Estimates, from a fitted model

The ML-estimated melting point of SmHf3 is usually quoted as 1927 K. The ML-estimated melting point of K2Ni3O4 is usually quoted as 1828 K. The ML-estimated melting point of Fe23S6 is usually quoted as 1362 K. The ML-estimated melting point of RbGe5Br11 is usually quoted as 426 K.